Output of a DFT surrogate (not calculations).

ML-r2SCAN+rVV10 with HSE06 band edges gives a Cd(0001) coating on sinoite-type Si2N2O(010) an n-type Schottky barrier of 4.1 eV.
ML-r2SCAN+rVV10 with HSE06 band edges gives Cu3Au(111) on In2O3(0001) (corundum structure) an n-type Schottky barrier of 0.0 eV.
ML-r2SCAN+rVV10 with HSE06 band edges predicts that a CuPd(110) coating on monazite-type LaPO4(001) has an n-type Schottky barrier of 3.7 eV.
ML-r2SCAN+rVV10 with HSE06 band edges gives a Cd(0001) coating on fluorite-type PbF2(111) an n-type Schottky barrier of 1.9 eV.
ML-r2SCAN+rVV10 with HSE06 band edges predicts that a Ca(111) coating on scheelite-type BaWO4(101) has an n-type Schottky barrier of 0.8 eV.
ML-r2SCAN+rVV10 with HSE06 band edges predicts that a Fe(110) coating on HfO2(001) (tetragonal zirconia type) has an n-type Schottky barrier of 1.8 eV.
ML-r2SCAN+rVV10 with HSE06 band edges predicts that a Cu3Au(111) coating on fluorite-type CeO2(111) has an n-type Schottky barrier of 0.8 eV.
ML-r2SCAN+rVV10 with HSE06 band edges gives Bi(0001) on Sr-ended SrSnO3(010) (orthorhombic perovskite structure) an n-type Schottky barrier of 1.3 eV.
ML-r2SCAN+rVV10 with HSE06 band edges predicts that an Os(0001) coating on K-terminated cubic perovskite-type KMgF3(001) has an n-type Schottky barrier of 6.1 eV.
ML-r2SCAN+rVV10 with HSE06 band edges predicts that a Cu(111) coating on sinoite-type Si2N2O(010) has an n-type Schottky barrier of 4.2 eV.
ML-r2SCAN+rVV10 with HSE06 band edges predicts that a Zn(0001) coating on berlinite-type AlPO4(10−12) has an n-type Schottky barrier of 2.4 eV.
ML-r2SCAN+rVV10 with HSE06 band edges predicts that Os(0001) on LiF(001) (rock salt structure) has an n-type Schottky barrier of 6.6 eV.
ML-r2SCAN+rVV10 with HSE06 band edges gives an AgMg(110) coating on GeO2(100) (rutile type) an n-type Schottky barrier of -0.1 eV.
ML-r2SCAN+rVV10 with HSE06 band edges gives a Tl(0001) coating on zircon-type YPO4(100) an n-type Schottky barrier of 3.1 eV.
ML-r2SCAN+rVV10 with HSE06 band edges predicts that a Pd(001) coating on M′-fergusonite-type YTaO4(−111) has an n-type Schottky barrier of 2.4 eV.
ML-r2SCAN+rVV10 with HSE06 band edges predicts that Zn(0001) on LaScO3(100) (orthorhombic perovskite structure) has an n-type Schottky barrier of 2.2 eV.
ML-r2SCAN+rVV10 with HSE06 band edges gives a RuAl(110) coating on B-type pentoxide-type Ta2O5(111) an n-type Schottky barrier of 1.1 eV.
ML-r2SCAN+rVV10 with HSE06 band edges predicts that a Cu(001) coating on cubic perovskite-type KTaO3(110) has an n-type Schottky barrier of -0.4 eV.
ML-r2SCAN+rVV10 with HSE06 band edges gives a Fe(110) coating on Zr-terminated orthorhombic perovskite-type SrZrO3(101) an n-type Schottky barrier of 1.8 eV.
ML-r2SCAN+rVV10 with HSE06 band edges predicts that an In(101) coating on zircon-type YVO4(100) has an n-type Schottky barrier of 0.2 eV.
ML-r2SCAN+rVV10 with HSE06 band edges gives a TiN(001) coating on ilmenite-type MgTiO3(10−14) an n-type Schottky barrier of 0.7 eV.
ML-r2SCAN+rVV10 with HSE06 band edges gives Sr(111) on CeO2(110) (fluorite structure) an n-type Schottky barrier of 0.7 eV.
ML-r2SCAN+rVV10 with HSE06 band edges gives a CuZn(110) coating on sinoite-type Si2N2O(010) an n-type Schottky barrier of 4.2 eV.
ML-r2SCAN+rVV10 with HSE06 band edges gives a Sb(0001) coating on Al2O3(01−12) (corundum type) an n-type Schottky barrier of 4.7 eV.